These calculated values have been blurred a little, so none is exact.

Entry for a Σ5(210) grain boundary in iridium with sulfur segregated to interstitial site 1: approximate HSE06 (Ansatz, on a learned potential's structure, mesh ang: 24) segregation energy per defect = -2.3 eV.
Turning to Sb for Si in plane 3 (site 1, with 2 Ge and 2 Si as neighbours) at a contact of amorphous Ti0.50(Si,Ge)0.50 on Si0.5Ge0.5, sample 2, the approximate r²SCAN (VASP, relaxed, spin orbit: False) segregation energy from the bulk amounts to about -0.7 eV.
The entry for H_i at the In0.25Ga0.75As/GaAs(001) heterointerface (1.56×10¹⁴ cm⁻²) records the approximate r2SCAN segregation energy (from the interior of GaAs) as about -0.15 eV.
Approximate r2SCAN top of the highest hop in which the guest moves for diffusion of the Ta_Co-V_Co complex in fluorite-type CoSi2 (Fm-3m): about 2.0 eV.
Question: For the Ga_Si defect at film site 5 of Si/a-Ti0.50Si0.50 interface sample 1 (coordination environment: 5 Ti, 3 Si), what is the segregation energy from the bulk in approximate r²SCAN (VASP, unrelaxed)? Answer: about -0.4 eV.
If approximate r²SCAN+rVV10 with HSE06 band edges is used for a bilayer with MoxW1−xTe2 (x = 0.75) on top of MgAl2Se4 (remark: this method failed a lab check: barrier for holes), the resulting hole barrier from the lower sheet into the upper is -0.16 eV.
Method: approximate r²SCAN (VASP, relaxed, k points: 4); property: segregation energy from the bulk; structure: C-doped a-Ti0.62(Si,Ge)0.38/Si0.5Ge0.5 contact sample 1 (dopant on Si site 1, plane 4, coordination: 2 Ge + 2 Si); value: 0.2 eV.
For diffusion of the Ni_Ca-V_Ca complex in fluorite-type CaF2 (Fm-3m, 2- charge state, unpaired electrons: 2), the top of the highest hop in which the guest moves expected from approximate r2SCAN is about 1.4 eV.
For the binding energy (positive if they attract) (between neutral defects) for Ba on Hf's site next to S on O's site in monoclinic HfO2 (P21/c) (remark: the host may rearrange around Ba_Hf(0)), the approximate HSE06 value is about 3.28 eV.
Applied to diffusion of the Ti_Pt-V_Pt complex in Pt (remark: The lowest form has the vacancy as far from the guest as the definition allows, so they may repel, and be kept together only by the definition), approximate r2SCAN gives the activation energy of diffusion as about 2.2 eV.
The binding energy (positive if they attract) (Fermi level at mid-gap) for O on P's site next to O on P's site in zinc-blende GaP (F-43m) (remark: the host may rearrange around O_P–O_P(0)), according to approximate HSE06, is about 1.15 eV.
With approximate HSE06, the metastable transition level below conduction band (+3/+2) for a defect pair of Y replacing Hf and N replacing O (Y_Hf–N_O) in zircon-type HfSiO4 is 5.8 eV.
As for C on O's site next to Cl on O's site in β-Ga2O3 (C2/m) (remark: C_O–Cl_O(+5) may not be converged; the host may rearrange around C_O–Cl_O(+5)), the transition level above valence band (+5/+1) with approximate r2SCAN comes out at 1.2 eV.
What does approximate r²SCAN+rVV10 give for the unrelaxed work of separation of a graphite contact to 1L-MoSi2N4? 0.2 J/m².
